{"compound": "BT4", "space_group": "Pmmn, no. 59", "system": "Al_Ti center", "method": "ML-DD-RSH-CAM", "remark": "further charges may be stable", "E(0/−) - E_VBM [eV]": 1.94}
{"compound": "stannite Cu2BeSnS4", "system": "Ni_Sn center", "method": "ML-r2SCAN with HSE06 band edges", "remark": "further charges may be stable", "E(0/−) - E_VBM [eV]": 0.52}
{"compound": "Ag1 Al1 Mg2 Te4", "space_group": "I-42m, no. 121", "system": "Li_Mg center", "method": "ML-HSE", "remark": "further charges may be stable", "E(0/−) - E_VBM [eV]": 0.27}
{"compound": "Na3 O3 Sb1", "space_group": "I-43m, no. 217", "system": "H_i center", "method": "ML-HSE", "remark": "further charges may be stable", "E(0/−) - E_VBM [eV]": 2.79}
{"compound": "Ga2 Se1 Si1", "space_group": "I-42d, no. 122", "system": "Si_Se center", "method": "ML-r2SCAN with HSE06 band edges", "remark": "further charges may be stable", "E(0/−) - E_VBM [eV]": 0.17}
{"compound": "B6 Hf1 O18 Sr7", "space_group": "R-3, no. 148", "system": "V_O center", "method": "ML-r2SCAN with HSE06 band edges", "remark": "further charges may be stable", "E(0/−) - E_VBM [eV]": 5.70}
{"compound": "S3 Si1 Tl2", "space_group": "P-1, no. 2", "system": "N_S center", "method": "ML-r2SCAN+rVV10 with HSE06 band edges", "remark": "further charges may be stable", "E(0/−) - E_VBM [eV]": 0.51}
{"compound": "Ag2CrAlO4", "space_group": "I-4", "system": "In on Al's site", "method": "ML-HSE", "remark": "further charges may be stable", "E(0/−) - E_VBM [eV]": 2.27}
{"compound": "Ga2 Mg1 N4 Si1", "space_group": "I-42m, no. 121", "system": "B_Si center", "method": "ML-HSE", "remark": "further charges may be stable", "E(0/−) - E_VBM [eV]": 1.17}
{"compound": "B13 C2 Li1", "space_group": "Imma, no. 74", "system": "Al_C center", "method": "ML-r2SCAN with HSE06 band edges", "remark": "further charges may be stable", "E(0/−) - E_VBM [eV]": 2.17}
{"compound": "Ba1 Cd2 O5 Si1", "space_group": "I4/m, no. 87", "system": "V_Cd center", "method": "ML-HSE", "remark": "further charges may be stable", "E(0/−) - E_VBM [eV]": 0.84}
{"compound": "yttrium sesquioxide", "space_group": "R3, no. 146", "system": "Y_i center", "method": "ML-r2SCAN with HSE06 band edges", "remark": "further charges may be stable", "E(0/−) - E_VBM [eV]": 5.39}
{"compound": "In3GaAs4", "space_group": "P-43m", "system": "Si on As's site", "method": "ML-r2SCAN+rVV10 with HSE06 band edges", "remark": "further charges may be stable", "E(0/−) - E_VBM [eV]": 0.02}
{"compound": "H2 Li1 P1 Se2", "space_group": "C2/m, no. 12", "system": "Se_Li center", "method": "ML-DD-RSH-CAM", "remark": "further charges may be stable", "E(0/−) - E_VBM [eV]": 2.22}
{"compound": "rubidium tantalate", "space_group": "C2/m, no. 12", "system": "Mo_Ta center", "method": "ML-r2SCAN with HSE06 band edges", "remark": "further charges may be stable", "E(0/−) - E_VBM [eV]": 4.22}
{"compound": "Cr1 S6 Sc3", "space_group": "R-3, no. 148", "system": "V_S center", "method": "ML-DD-RSH-CAM", "remark": "further charges may be stable", "E(0/−) - E_VBM [eV]": 2.35}
{"compound": "As8 B15 P8 Tl1", "space_group": "C2, no. 5", "system": "V_Tl center", "method": "ML-HSE", "remark": "further charges may be stable", "E(0/−) - E_VBM [eV]": 0.14}
{"compound": "Ba2 Bi2 Mg1", "space_group": "Cmc21, no. 36", "system": "Al_Mg center", "method": "ML-r2SCAN+rVV10 with HSE06 band edges", "remark": "further charges may be stable", "E(0/−) - E_VBM [eV]": 1.04}
{"compound": "rhombohedral gadolinium oxide fluoride", "system": "O_F center", "method": "ML-r2SCAN with HSE06 band edges", "remark": "further charges may be stable", "E(0/−) - E_VBM [eV]": 1.23}
{"compound": "Sr3W2O9", "space_group": "C2/c", "system": "Ru on W's site", "method": "ML-r2SCAN with HSE06 band edges", "remark": "further charges may be stable", "E(0/−) - E_VBM [eV]": 1.68}
{"compound": "yttrium(III) fluoride", "space_group": "P63/m, no. 176", "system": "O_F center", "method": "ML-r2SCAN with HSE06 band edges", "remark": "further charges may be stable", "E(0/−) - E_VBM [eV]": 4.34}
{"compound": "Cd2 In3 Sc3 Se4 Te8 Zn1", "space_group": "I4/m, no. 87", "system": "V_Zn center", "method": "ML-r2SCAN with HSE06 band edges", "remark": "further charges may be stable", "E(0/−) - E_VBM [eV]": 0.38}
{"compound": "YLuO3", "space_group": "Ibca", "system": "interstitial Lu", "method": "ML-r2SCAN with HSE06 band edges", "remark": "further charges may be stable", "E(0/−) - E_VBM [eV]": 5.24}
{"compound": "Ge2 Se5 Sr2", "space_group": "P21/c, no. 14", "system": "Sb_Se center", "method": "ML-r2SCAN+rVV10 with HSE06 band edges", "remark": "further charges may be stable", "E(0/−) - E_VBM [eV]": 1.19}